ML-r²SCAN with HSE06 band edges gives H-terminated diamond(111) contacted by FeCo2Si (remark: this method failed a lab check) a Schottky barrier to the conduction band of 4.8 eV.
ML-r²SCAN with HSE06 band edges gives β-Ga2O3(001) contacted by TiFe2 (remark: this method failed a lab check) a Schottky barrier to the conduction band of 0.0 eV.
ML-r²SCAN with HSE06 band edges predicts that Si(110) contacted by HfC (remark: this method failed a lab check) has a Schottky barrier to the conduction band of 0.4 eV.
ML-r²SCAN with HSE06 band edges predicts that GaAs(001) contacted by Cr3Ga (remark: this method failed a lab check) has a Schottky barrier to the conduction band of 0.7 eV.
ML-r²SCAN with HSE06 band edges gives 3C-SiC(110) contacted by YGe (remark: this method failed a lab check) a Schottky barrier to the conduction band of 0.7 eV.
ML-r²SCAN with HSE06 band edges gives Ge(111) contacted by NbCo2 (remark: this method failed a lab check) a Schottky barrier to the conduction band of 0.5 eV.
ML-r²SCAN with HSE06 band edges predicts that ScPd3 on GaAs(110) (remark: this method failed a lab check) has a Schottky barrier to the conduction band of 0.6 eV.
ML-r²SCAN with HSE06 band edges gives In2AsP(001) contacted by HfIr3 (remark: this method failed a lab check) a Schottky barrier to the conduction band of 0.0 eV.
ML-r²SCAN with HSE06 band edges gives β-Ga2O3(010) contacted by Pt3Pb (remark: this method failed a lab check) a Schottky barrier to the conduction band of 1.2 eV.
ML-r²SCAN with HSE06 band edges gives LaPt5 on InAlAs2(110) (remark: this method failed a lab check) a Schottky barrier to the conduction band of 0.6 eV.
ML-r²SCAN with HSE06 band edges gives InGaP2(110) contacted by TaB2 (remark: this method failed a lab check) a Schottky barrier to the conduction band of 0.7 eV.
ML-r²SCAN with HSE06 band edges predicts that β-Ga2O3(100) contacted by PtTe2 (remark: this method failed a lab check) has a Schottky barrier to the conduction band of 1.0 eV.
ML-r²SCAN with HSE06 band edges gives InP(110) contacted by NbPd3 (remark: this method failed a lab check) a Schottky barrier to the conduction band of 0.3 eV.
ML-r²SCAN with HSE06 band edges predicts that GaSb(001) contacted by RhIn (remark: this method failed a lab check) has a Schottky barrier to the conduction band of 0.4 eV.
ML-r²SCAN with HSE06 band edges predicts that 6H-SiC(0001) contacted by PdGa (remark: this method failed a lab check) has a Schottky barrier to the conduction band of 1.4 eV.
ML-r²SCAN with HSE06 band edges gives 4H-SiC(000-1) contacted by Zr2Si (remark: this method failed a lab check) a Schottky barrier to the conduction band of 1.4 eV.